Neural-network predictions for materials that may not exist.

When a film of PrN(100) on PbTe(110) is calculated with ML-r²SCAN+rVV10 with HSE06 band edges (remark: 4f levels left out), the VBO (PrN relative to PbTe) is -0.04 eV.